# Output of a DFT surrogate for known or invented materials

We ran ML-r2SCAN with hybrid band edges on amorphous Mg0.7Zr0.3O1.3 on monolayer MoSe2 (remark: a learned potential made the glass; this method failed a lab check) and found that its electron barrier is 2.7 eV. We ran ML-r2SCAN+rVV10 on the interface between Ir (001) and Ti-terminated Ti₂SC (0001) (remark: this method failed a lab check) and found that its work of separation is 6.3 J/m². We ran ML-DD-RSH-CAM on S-site F (FS) in zirconium oxide sulfide [P2₁3] (remark: further charges may be stable) and found that its transition level above valence band (+1/0) is 3.8 eV. When Zn₃Ga₁₀Sb₁₂Pd₅Pt₆ [I4mm] is calculated with ML-DFT-r2SCAN, the predicted band gap is 0.0 eV.